Calculated results with some random noise added

Calculations on the Ti_Hf–In_Hf pair in monoclinic hafnia (space group No. 14) with approximate hybrid DFT (HSE06) yield a transition level ε(-/2-) measured from the VBM of 4.12 eV.